Estimated by a model fitted to DFT

With surrogate r2SCAN+rVV10, we obtain for the Fm-3m NdS (100)/Fd-3m LaRu₂ (100) interface a work of interfacial separation of 1.98 J m-2.
With surrogate r2SCAN+rVV10, we obtain for Pm-3m TiRe(100) on P63mc GaN(10-10) (remark: this method failed a lab check: work of separation) a work of interfacial separation of 2.99 J m-2.